## Ce2Co12Pt7 (No. 174)
ML-r²SCAN results
bulk resistivity times mean free path along the axis where the product is largest: 28.0 ×10⁻¹⁶ Ω m²

## RhZn4Sn (No. 216)
ML-r²SCAN results
formation energy per atom including spin-orbit coupling: -0.13 eV per atom

## NaLi3TiTeSe3 (No. 31)
ML-r²SCAN results
specific isochoric heat capacity cv at T = 298 K: 0.452 J/(g K)

## potassium tetrafluoroaurate(III) (KAuF4) (No. 140)
ML-r2SCAN shifted to the HSE06 gap results
refractive index at 589 nm (E ⊥ c): 1.57

## Ba2OsO6 (No. 136)
ML-r²SCAN results
magnetic moment per atom: 0.000 Bohr magnetons per atom

## Y2Be14PtSe11S7 (No. 143)
ML-r²SCAN results
maximum piezoelectric strain constant in shear: 6.7 pC/N

## Ta20Si3Ge2 (P4/nbm)
ML-r²SCAN results
N(EF) with SOC: 0.75 per eV per atom

## Ru2SeS3 (No. 4), Bi_Ru defect
ML-r2SCAN, against HSE06's band edges results
ionization energy of the deepest defect level, measured from the nearer band edge: 0.66 eV